# Predictions of a model fitted to DFT for possibly hypothetical materials

rhombohedral sodium strontium bromide (NaSrBr3) (R3c)
functional: ML-r2SCAN and r2SCAN+rVV10
low-frequency dielectric constant: 5.85